BiGeS4 (space group C2/c) was studied in ML-r2SCAN+rVV10, where its mh* equals 1.63 mₑ.

Within ML-r2SCAN, PdSn(BO3)2 (space group P-1) is found to have a mh* of 7.1 mₑ.

Within ML-HSE06 with spin-orbit coupling where it matters, averaged at 300 K, over all directions, Zn3InGa2As3S3 (space group Pmm2) (carriers: holes) is found to have an avg. mh* at the HSE06 level of 0.304 mₑ.

Within ML-r2SCAN, Sr3Si6O12N2 (space group Imm2) is found to have a mh* of 7.1 mₑ.

K2SiO3 (space group Cmce) was studied in ML-r2SCAN, where its mh* equals 7.5 mₑ.

Within ML-r2SCAN+rVV10, Cs2BeHgBr3Cl3 (space group P-1) is found to have a mh* of 3.8 mₑ.

Within ML-r2SCAN, Te3P2IrO14 (space group C2/m) is found to have a mh* of 4.1 mₑ.

Ca3PuZr2Cl18 (space group Immm) was studied in ML-r2SCAN+rVV10, averaged at 300 K, where its avg. mh* equals 5.4 mₑ.